Predictions of a model fitted to DFT for known or invented materials (not first-principles results).

When a (01-12) slab of lanthana (space group R-3c, rhombohedral) is calculated with ML-r²SCAN, the ionization potential is 4.11 eV.
We ran ML-r²SCAN on the (001) surface of Rb3Li2F5 (space group I4/mmm) and found that its ionization potential is 5.79 eV.
When a (001) slab of AgAlBaMgTe4 (space group I-4, tetragonal) is calculated with ML-r2SCAN+rVV10, the ionization potential is 5.49 eV.
We ran ML-r²SCAN on the (110) surface of Al4SiCN4 (space group C2/c) and found that its ionization potential is 5.12 eV.
We ran ML-r2SCAN+rVV10 on a (110) slab of double perovskite Ba2MgMoO6 and found that its ionization potential is 5.62 eV.
We ran ML-r2SCAN+rVV10 on a (001) slab of lutetium chromite (space group Pnma, orthorhombic) and found that its ionization potential is 5.00 eV.
We ran ML-r²SCAN on the (20-1) surface of Ba(BrO3)2·H2O (space group C2/c) and found that its ionization potential is 7.33 eV.
When the (101) surface of Mg2TiO4 (space group P4322) is calculated with ML-r²SCAN, the ionization potential is 5.90 eV.